ML-r²SCAN+rVV10 and r²SCAN gives BaZnCa2Sb2O (space group Pmma) a hole polaron mass of 0.33 m_e.
ML-r²SCAN+rVV10 and r²SCAN gives Cd8Hg4Te9S3 (space group P1) a hole polaron mass of 0.5 m_e.